Machine-learning estimates, not calculations

crystal	method	remark	work of separation [J/m²]
Na2HgO2 (001)/SrHCl (001)	surrogate r2SCAN+rVV10	-	0.2
Bi (0001) bonded to tugarinovite-type WO2 (100)	surrogate r2SCAN+rVV10	this method has passed no lab check, and failed one on pairs that react	0.7
Nb2B3 (010)/WC (10-10)	surrogate r2SCAN+rVV10	-	5
VB2 (10-11)/CoGe2 (201)	surrogate r2SCAN+rVV10	-	2.9
DyCl3 (001)/NaInSe2 (10-14)	surrogate r2SCAN+rVV10	-	0.3
Pm-3m SrMg(111) on Fd-3m LaNi2(100)	surrogate r2SCAN+rVV10	-	1.9
P21/m Ir4Si5(10-1) on Fm-3m Rh(111)	surrogate r2SCAN+rVV10	-	4.2
AuSn (10-11)/AuZn (111)	surrogate r2SCAN+rVV10	-	1.8
AlB2 (0001)/NbIr (110)	surrogate r2SCAN+rVV10	-	5
P4/mcc NbTe4(100) on I4/mmm Pt2Si(112)	surrogate r2SCAN+rVV10	-	1
NbRh3 (110)/body-centered cubic W (111)	surrogate r2SCAN+rVV10	-	5.9
P63/mmc Cd(10-10) on Fm-3m NaI(100)	surrogate r2SCAN+rVV10	this method failed a lab check: work of separation	0.3
Ti2O (0001)/Ba3SnO (110)	surrogate r2SCAN+rVV10	-	1.3
P-3m1 HfTe2(0001) on R-3m CdCl2(0001)	surrogate r2SCAN+rVV10	this method failed a lab check: work of separation	0.3
AgMg (110) bonded to β-NaFeO2-type MgSiN2 (100)	surrogate r2SCAN+rVV10	this method failed its lab check	1.7
Pnma PdSi(111) on R-3m Ti5Al2C3(0001)	surrogate r2SCAN+rVV10	-	4.4
P4/mbm Hf3Si2(111) on I4/m CsAgO(101)	surrogate r2SCAN+rVV10	this method failed a lab check: work of separation	1.8
K (100)/TmMg (100)	surrogate r2SCAN+rVV10	-	0.7
WSe2 (0001)/LaOBr (001)	surrogate r2SCAN+rVV10	-	0.2
rhombohedral Ga2O3 (01-12)/CdP2 (010)	surrogate r2SCAN+rVV10	-	0.8
NiAs (10-11)/Y5Si3 (10-10)	surrogate r2SCAN+rVV10	-	3.3
I4/mmm TiGa3(001) on P-3m1 Ta2C(0001)	surrogate r2SCAN+rVV10	-	4.6
TiTc (100)/LaMg2 (100)	surrogate r2SCAN+rVV10	-	3.4
V(110) on Ta-ended Ta2B(001) (CuAl2 structure)	surrogate r2SCAN+rVV10	this method has passed no lab check, and failed one on pairs that react	5